ML-DFT (r2SCAN) gives Ca in Ni at 500 K a free energy of segregation to grain boundaries of -1.63 eV. ML-r2SCAN with hybrid band edges predicts that the amorphous Ca2P2O7/InAs heterojunction (remark: a learned potential made the glass; this method failed a lab check) has an electron barrier of 4.74 eV. ML-r2SCAN+rVV10 gives amorphous titanium lanthanum niobium oxide (Ti0.65La0.2Nb0.15O1.975) (remark: a learned potential made the glass) a density of 4.67 g/cm³. ML-hybrid DFT (HSE06) gives LaV3O6 in C2221 an electronic permittivity of 5.12. ML-r2SCAN+rVV10 with HSE06 band edges gives a CoSi2 (110) contact to monolayer WS2 (remark: this method failed a lab check) an electron barrier of 0.79 eV. ML-DFT (r2SCAN) gives the Zn–Ni exchange defect in ZnCu2NiGe2Pt6 in P4/mmm (charge: 0) an energy to exchange two nearby atoms of 0.04 eV. an ML model of a learned potential gives amorphous Si21Sb9S61Te9 a density of 2.55 g/cm³. ML-DFT (r2SCAN) predicts that La3CO2 in Immm has a predicted band gap of 0.00 eV. ML-hybrid DFT (HSE06) predicts that uranyl sulphate in C2/m has a predicted band gap of 4.18 eV. ML-r2SCAN+rVV10 gives a single iridium impurity atom in elemental selenium in P63/mmc a heat of solution from its element of -0.33 eV. ML-hybrid DFT (HSE06) gives Li2InAuP2 in P-6m2 a predicted band gap of 0.00 eV. ML-r2SCAN+rVV10 predicts that the NiCr2Se4 bilayer (remark: this method failed a lab check) has a work of separation of 0.391 J/m². ML-r2SCAN+U predicts that RhWO3N in P-1 has a predicted band gap of 0.85 eV. ML-DFT (r2SCAN) predicts that TiV2Ru in Fm-3m has a bulk modulus of 199 GPa. ML-DFT-PBEsol gives the (0001) face of Hf6Cr5SiN3 in P63mc a surface energy of 2.72 J/m2. ML-r2SCAN+rVV10 predicts that GaFeBSe2S3 in Cc has a formation energy of -0.45 eV/atom. ML-r2SCAN+D3 gives a-Se-Sb-Te-As (24 at.% Sb, 21 at.% Te and 19 at.% As, balance Se) (remark: a learned potential made the glass) a formation energy of -0.04 eV/atom. ML-DFT (r2SCAN) predicts that V2WTc in Pm-3m has a formation energy of -0.29 eV/atom. an ML model of the study of adsorption in HSE06+D4 (starting from r2SCAN's structures) predicts that the (010) face of BiYFe2O6 in Pmc21 has an adsorption energy of OH by HSE06+D4 of 0.83 eV. ML-DFT (r2SCAN) gives strontium yttrate in Cmcm a hole mass of 3.13 m_e. ML-r2SCAN+rVV10 with HSE06 band edges gives the point defect Bi_Te in bismuth(III) telluride in P-1 (remark: further charges may be stable) a transition level above valence band (0/-1) of 0.20 eV. ML-r2SCAN+rVV10 predicts that a Pd (001) coating on C49-type TiSi2 (001) (remark: this method failed a lab check) has a work of separation of 4.74 J/m². ML-DFT (r2SCAN) gives Sc3Ti2Zn14O in P-62m a predicted band gap of 0.00 eV. ML-r2SCAN+rVV10 gives the Al2Te3 bilayer (remark: this method failed a lab check) a work of separation of 0.221 J/m².